Machine-learning estimates, not calculations

Compound & Theory & Remark & Result \\
\hline
orthorhombic VB(010)/hexagonal Tb(0001) & ML-r2SCAN+rVV10 & - & work of separation per unit area 3.9 J m-2 \\
hexagonal Co(0001)/rock-salt ThGe(100) & ML-r2SCAN+rVV10 & - & work of separation per unit area 3.1 J m-2 \\
B1 NdTe(100)/rhombohedral Bi$_{2}$Te$_{3}$(0001) & ML-r2SCAN+rVV10 & this method failed a lab check: work of separation & work of separation per unit area 0.6 J m-2 \\
Pu2C3-type Y$_{2}$C$_{3}$(100)/cubic AgBr(100) & ML-r2SCAN+rVV10 & this method failed a lab check: work of separation & work of separation per unit area 1.5 J m-2 \\
oP$_{10}$-CrB$_{4}$(101)/cubic Cu$_{3}$NbS$_{4}$(100) & ML-r2SCAN+rVV10 & this method failed a lab check: work of separation & work of separation per unit area 1.3 J m-2 \\
Pmn21 Cu2CdGeS4(110) on P63mc AlN(10-10) & ML-r2SCAN+rVV10 & - & work of separation per unit area 0.9 J m-2 \\
Pm-3n V3Sn(100) on Pm-3m YAg(100) & ML-r2SCAN+rVV10 & - & work of separation per unit area 3.1 J m-2 \\
C15 PrPt$_{2}$(110)/half-Heusler YPtSb(110) & ML-r2SCAN+rVV10 & this method failed a lab check: work of separation & work of separation per unit area 2.4 J m-2 \\
P63/mmc Ti3Al(10-10) on I4/mmm MoSi2(001) & ML-r2SCAN+rVV10 & - & work of separation per unit area 4.1 J m-2 \\
Cmcm HfGe2(021) on P4/mmm FePt(001) & ML-r2SCAN+rVV10 & - & work of separation per unit area 3.6 J m-2 \\
monoclinic NbSe$_{3}$(001)/cubic Rb$_{2}$Te(110) & ML-r2SCAN+rVV10 & this method failed a lab check: work of separation & work of separation per unit area 0.4 J m-2 \\
zircon GdVO$_{4}$(100)/monoclinic LuNbO$_{4}$(22$\bar{1}$) & ML-r2SCAN+rVV10 & - & work of separation per unit area 1.3 J m-2 \\
face-centered cubic Au(111)/Mn5Si3-type Ti$_{5}$Si$_{3}$(10$\bar{1}$0) & ML-r2SCAN+rVV10 & - & work of separation per unit area 3.7 J m-2 \\
tetragonal W$_{2}$B(001)/face-centered cubic Pd(100) & ML-r2SCAN+rVV10 & - & work of separation per unit area 5.9 J m-2 \\
tetragonal Ga$_{2}$AsP(112) [zincblende (110)]/cubic ZnAl$_{2}$O$_{4}$(110) & ML-r2SCAN+rVV10 & - & work of separation per unit area 1.3 J m-2 \\
tetragonal Sn(100)/orthorhombic Zr$_{3}$AlN(021) & ML-r2SCAN+rVV10 & - & work of separation per unit area 2.6 J m-2 \\
tetragonal TeO$_{2}$(101)/rhombohedral AgScO$_{2}$(01$\bar{1}$2) & ML-r2SCAN+rVV10 & - & work of separation per unit area 0.7 J m-2 \\
Al$_{3}$Sc(111)/anatase-structured TiO$_{2}$(101) stack & ML-r2SCAN+rVV10 & this method failed a lab check: a work of adhesion's change between two substrates & interface separation energy 1.3 J m-2 \\
I4/mmm TiH2(101) on Pbcm TlF(001) & ML-r2SCAN+rVV10 & this method failed a lab check: work of separation & work of separation per unit area 0.8 J m-2 \\
tetragonal CdGeAs$_{2}$(110)/rhombohedral TlBiS$_{2}$(10$\bar{1}$4) & ML-r2SCAN+rVV10 & - & work of separation per unit area 0.6 J m-2 \\
pyrite-type PdSb$_{2}$(110)/zinc-blende BN(110) & ML-r2SCAN+rVV10 & this method failed a lab check: work of separation & work of separation per unit area 0.8 J m-2 \\
B1 LaBi(100)/α-CaF$_{2}$(111) & ML-r2SCAN+rVV10 & this method failed a lab check: work of separation & work of separation per unit area 0.5 J m-2 \\
tetragonal ThOS(001)/cubic Na$_{2}$Se(111) & ML-r2SCAN+rVV10 & - & work of separation per unit area 0.3 J m-2 \\
Fe(110)/NiSi(111) stack & ML-r2SCAN+rVV10 & this method has passed no lab check, and failed one on pairs that react & interface separation energy 4.1 J m-2 \\
cubic AlAs(110)/cubic SiC$_{2}$N$_{4}$(110) & ML-r2SCAN+rVV10 & - & work of separation per unit area 0.8 J m-2 \\
cubic LiCl(100)/tetragonal SrMoO$_{4}$(001) & ML-r2SCAN+rVV10 & - & work of separation per unit area 0.4 J m-2 \\
bcc Cs(110)/trigonal Rb$_{2}$PtC$_{2}$(11$\bar{2}$0) & ML-r2SCAN+rVV10 & this method failed a lab check: work of separation & work of separation per unit area 0.4 J m-2 \\
Pmmn CuTe(001) on P4/mmm NbIr(110) & ML-r2SCAN+rVV10 & - & work of separation per unit area 1.9 J m-2 \\
full-Heusler Co$_{2}$FeAl(111)/hexagonal Nb$_{3}$S$_{4}$(10$\bar{1}$0) & ML-r2SCAN+rVV10 & - & work of separation per unit area 2.4 J m-2 \\
Ca(111)/polar orthorhombic hafnia-structured ZrO$_{2}$(100) stack & ML-r2SCAN+rVV10 & this method failed a lab check: a work of adhesion's change between two substrates & interface separation energy 1.7 J m-2 \\
hexagonal Ti(0001)/cubic Ge(110) & ML-r2SCAN+rVV10 & this method failed a lab check: work of separation & work of separation per unit area 3.3 J m-2 \\
monoclinic NbTe$_{2}$(20$\bar{1}$)/A15 W(111) & ML-r2SCAN+rVV10 & - & work of separation per unit area 2.5 J m-2 \\